Surrogate-model predictions

* Fd-3m YNi2(110) grown on I4/mmm NbGa3(101): ML-r²SCAN+rVV10 separation work 3.7 J/m²
* La-ended X1 oxyorthosilicate-type La2SiO5(010)–RuAl(110) interface: ML-r²SCAN+rVV10 (remark: this method failed a lab check: a work of adhesion's change between two substrates) ideal work of separation (W_sep) 1.19 J/m²
* Pm-3m Ti3AlN(110) grown on I4/mcm CuAl2(110): ML-r²SCAN+rVV10 separation work 3.75 J/m²
* Fd-3m ScNi2(100) grown on P-3m1 BaMg2Bi2(10-11): ML-r²SCAN+rVV10 (remark: this method failed a lab check: work of separation) separation work 1.66 J/m²
* Pm-3m RuAl(111) grown on Fm-3m Pd(100): ML-r²SCAN+rVV10 separation work 4.44 J/m²
* P4/mmm TaRu(110) on Pnma PdGe(101): ML-r²SCAN+rVV10 separation work 3.9 J/m²
* Pm-3m TiIr3(100) on R-3m Sb2Te3(0001): ML-r²SCAN+rVV10 (remark: this method failed a lab check: work of separation) separation work 2.13 J/m²
* Fm-3m Pd(110) grown on Pm-3m RuAl(111): ML-r²SCAN+rVV10 separation work 4.66 J/m²
* I4/mmm In(101) grown on Fm-3m PaAs(100): ML-r²SCAN+rVV10 separation work 1.24 J/m²
* R-3m Sr3V2O8(01-12) grown on R3c BiAlO3(11-20): ML-r²SCAN+rVV10 separation work 1.66 J/m²
* Pnnm In4Se3(100) grown on P6_3mc PbI2(0001) [4H polytype]: ML-r²SCAN+rVV10 separation work 0.22 J/m²
* I-42d CuAlSe2(101) on I-42d ZnCN2(110): ML-r²SCAN+rVV10 separation work 1.23 J/m²
* Pnma TlF3(101) on R-3m RbTmO2(10-14): ML-r²SCAN+rVV10 separation work 1.51 J/m²
* Pnma Co2Si(100) grown on P6_3mc InN(10-10): ML-r²SCAN+rVV10 (remark: this method failed a lab check: work of separation) separation work 2.58 J/m²
* P6_3/mmc Zr(0001) grown on R-3 YI3(0001): ML-r²SCAN+rVV10 (remark: this method failed a lab check: work of separation) separation work 0.61 J/m²
* Pnma LaGaO3(100) grown on Pnma YF3(010): ML-r²SCAN+rVV10 separation work 1.33 J/m²
* Pnma LaInO3(110) grown on Cmcm DyCl3(021): ML-r²SCAN+rVV10 separation work 0.79 J/m²
* Im-3m Ta(110) grown on Pm-3m YbIn(110): ML-r²SCAN+rVV10 separation work 2.92 J/m²
* I4/mcm Ta2Ni(211) grown on R-3m Bi(0001): ML-r²SCAN+rVV10 separation work 2.15 J/m²
* P6_3/mmc Ti2AlN(10-10) grown on Fm-3m CsH(100): ML-r²SCAN+rVV10 (remark: this method failed a lab check: work of separation) separation work 0.49 J/m²
* Pm-3m YAg(111) grown on I-42d CdSnAs2(110): ML-r²SCAN+rVV10 (remark: this method failed a lab check: work of separation) separation work 2.63 J/m²
* P6_3/mcm Zr5Al3C(10-11) grown on R-3m RbDyS2(10-14): ML-r²SCAN+rVV10 (remark: this method failed a lab check: work of separation) separation work 1.62 J/m²
* Fm-3m TaC(100) grown on P-3m1 CaCd2Sb2(10-11): ML-r²SCAN+rVV10 (remark: this method failed a lab check: work of separation) separation work 0.8 J/m²
* P63/mmc Ta2AlC(0001) on P4/mbm RbAlF4(100): ML-r²SCAN+rVV10 (remark: this method failed a lab check: work of separation) separation work 0.82 J/m²
* P6_3/mcm Zr5Al3C(10-10) grown on P4/nmm LaCuOS(001): ML-r²SCAN+rVV10 (remark: this method failed a lab check: work of separation) separation work 2.48 J/m²
* Fm-3m NdSe(100) on P4/nmm TmOI(001): ML-r²SCAN+rVV10 (remark: this method failed a lab check: work of separation) separation work 0.55 J/m²
* β-YF3-type YF3(010)–Cu(001) interface: ML-r²SCAN+rVV10 (remark: this method failed a lab check: a work of adhesion's change between two substrates) ideal work of separation (W_sep) 0.43 J/m²
* R-3m CuGaO2(01-12) grown on I-42d CuBSe2(110): ML-r²SCAN+rVV10 separation work 0.47 J/m²
* P-6m2 WC(11-20) grown on Cmcm CsCuO(110): ML-r²SCAN+rVV10 (remark: this method failed a lab check: work of separation) separation work 0.61 J/m²
* Fd-3m C(100) on Fm-3m SrPo(100): ML-r²SCAN+rVV10 separation work 0.84 J/m²
* P6_3/mmc Zr(10-11) grown on P-4m2 AlInAs2(100) [zincblende (110)]: ML-r²SCAN+rVV10 (remark: this method failed a lab check: work of separation) separation work 2.47 J/m²
* Fm-3m Ca(111) grown on P4/mmm TiAl(001): ML-r²SCAN+rVV10 separation work 1.94 J/m²